Ge0.96875Si0.03125/Ge0.75Si0.25 heterostructure, (110) orientation, at the in-plane lattice constant of Si by ML-HSE06 with spin–orbit coupling (remark: this method failed a lab check) => CBO (Si0.25Ge0.75 relative to Si0.03125Ge0.96875) -0.04 eV
triclinic In2ZnTeSe3 in P1, no. 1, N-for-Te substitution (N_Te) by ML-r²SCAN+rVV10 with HSE06 band edges (remark: further charges may be stable) => (0/-1) CTL above the VBM 0.55 eV
monoclinic Mg2EuTe2 in P2_1/m, no. 11 by ML-PBEsol+U => high-frequency relative permittivity 7.74
Sc5Si3 on 3C-SiC(001) by ML-r²SCAN => specific interfacial energy 1.85 J m-2
CoAl(110)–Ta3N5(110) interface by ML-r²SCAN+rVV10 (remark: this method failed a lab check) => work of separation 1.88 J m-2
BaZnAs2O7 in P-1, (001) surface, from the bulk band edges by ML-r²SCAN => VBM depth below vacuum 6.77 eV
tetragonal InLa2Si2 in P4/mbm, no. 127 by ML-r²SCAN => B_0 66 GPa
glassy tungsten zirconium oxide (Zr/(W+Zr) = 0.45) by ML-r²SCAN+rVV10 (remark: a learned potential made the glass) => volumetric mass density 5.57 g/cm^3
monoclinic TiCrGdCaO6 in Pc, no. 7 by ML-HSE06, on the structure from r²SCAN+U => high-frequency relative permittivity 4.90
rhombohedral Al4MgAs4Se in R3m, no. 160, 300 K by ML-r²SCAN => lattice thermal conductivity κ_l in the absence of isotopic disorder 35 W/m·K
Rh2As in Pnma by ML-r²SCAN => α_V/3 at room temperature 10.2 10⁻⁶/K
CaGeSe2 in P213 by ML-r²SCANh => static relative permittivity 18.8